Ti6NbAu2C5 (space group No. 2) by ML-r²SCAN => bulk over shear modulus 2.09
SmTl (space group Cmcm) by ML-r²SCAN => resistivity times mean free path along best axis 14.2 ×10⁻¹⁶ Ω m²